Machine-learning estimates, not calculations

ML-r2SCAN+rVV10 gives cubic SiGe (110) grown on rhombohedral Ba₂NF (10-14) a work of separation of 1.38 J m-2.
ML-r2SCAN+rVV10 predicts that pyrite-type PdAs₂ (111) grown on rhombohedral Al₂O₃ (0001) (remark: this method failed a lab check: work of separation) has a work of separation of 0.89 J m-2.
ML-r2SCAN+rVV10 gives the Mg (0001)/In₂O₃ (0001) (corundum type) interface (remark: this method failed a lab check: a work of adhesion's change between two substrates) a work of separation of 2.1 J m-2.
ML-r2SCAN+rVV10 gives tetragonal ZrSiS (001) grown on tetragonal PbClF (001) (remark: this method failed a lab check: work of separation) a work of separation of 0.25 J m-2.
ML-r2SCAN+rVV10 predicts that Pm-3n V3Ge(110) on F-43m SiGe(110) (remark: this method failed a lab check: work of separation) has a work of separation of 4.16 J m-2.
ML-r2SCAN+rVV10 predicts that orthorhombic YGe (001) grown on B2 PrMg (110) has a work of separation of 1.6 J m-2.
ML-r2SCAN+rVV10 predicts that MAX-phase Ti₂AlN (0001) grown on cubic Ni₃Ge (100) has a work of separation of 6.27 J m-2.
ML-r2SCAN+rVV10 gives rhombohedral As (0001) grown on rutile IrO₂ (110) a work of separation of 1.26 J m-2.
ML-r2SCAN+rVV10 gives orthorhombic Pd₃S (110) grown on rock-salt HgPo (110) a work of separation of 2.15 J m-2.
ML-r2SCAN+rVV10 gives CuZn(110) on PtSi(111) (MnP structure) (remark: this method has passed no lab check, and failed one on pairs that react) a work of separation of 2.47 J m-2.
ML-r2SCAN+rVV10 predicts that hexagonal Co (0001) grown on orthorhombic BaBr₂ (101) (remark: this method failed a lab check: work of separation) has a work of separation of 0.51 J m-2.
ML-r2SCAN+rVV10 gives rock-salt NdSb (100) grown on orthorhombic GeAsSe (001) (remark: this method failed a lab check: work of separation) a work of separation of 0.51 J m-2.
ML-r2SCAN+rVV10 gives Fd-3m LaRh2(100) on P21/c ZnAs2(100) (remark: this method failed a lab check: work of separation) a work of separation of 2.12 J m-2.
ML-r2SCAN+rVV10 gives tetragonal Ni₂B (110) grown on tetragonal Zr₂Si (101) a work of separation of 4.51 J m-2.
ML-r2SCAN+rVV10 gives B₂₇-TiB (101) grown on tetragonal YSi₂ (001) a work of separation of 3.31 J m-2.
ML-r2SCAN+rVV10 gives Cmc21 BaMgF4(010) on Fm-3m GeTe(100) a work of separation of 0.33 J m-2.
ML-r2SCAN+rVV10 predicts that α-V₃S (100) grown on rock-salt ErAs (100) has a work of separation of 2.28 J m-2.
ML-r2SCAN+rVV10 predicts that Ima2 Ba2In2O5(100) on Fm-3m CoO(100) has a work of separation of 1.22 J m-2.
ML-r2SCAN+rVV10 gives Cu(001) on Zr-ended CaZrO3(010) (orthorhombic perovskite structure) (remark: this method failed a lab check: a work of adhesion's change between two substrates) a work of separation of 1.28 J m-2.
ML-r2SCAN+rVV10 predicts that cubic FeSi (100) grown on tetragonal PrOCl (001) has a work of separation of 0.58 J m-2.
ML-r2SCAN+rVV10 predicts that tetragonal NbAs (101) grown on rhombohedral KErS₂ (0001) (remark: this method failed a lab check: work of separation) has a work of separation of 0.32 J m-2.
ML-r2SCAN+rVV10 gives the Pb (111)/BaO-ended cubic perovskite-structured BaZrO₃ (001) interface (remark: this method failed a lab check: a work of adhesion's change between two substrates) a work of separation of 0.56 J m-2.
ML-r2SCAN+rVV10 predicts that rhombohedral Ba₂NF (10-14) grown on cubic Cu₃TaS₄ (100) has a work of separation of 1.44 J m-2.
ML-r2SCAN+rVV10 gives rhombohedral SmSI (0001) grown on cubic BaF₂ (111) a work of separation of 0.3 J m-2.